These calculated values have been blurred a little, so none is exact

| formula | system | theory | remark | result |
|---|---|---|---|---|
| bixbyite indium sesquioxide | Mo_In-Sn_In | approximate HSE06 | at or just beyond a band edge in HSE06 | E(+2/+1) - E_VBM 2.36 eV |
| m-hafnium dioxide | Sn_Hf-Cu_i | approximate HSE06 | some electrons of Sn_Hf–Cu_i(-3) may be the host's own; the host may rearrange around Sn_Hf–Cu_i(-3) | E(-1/-3) - E_VBM 4.53 eV |
| diamond cubic elemental silicon | Au_Si-Fe_i | approximate HSE06 | - | acceptor ionization energy (0/-1) 0.41 eV |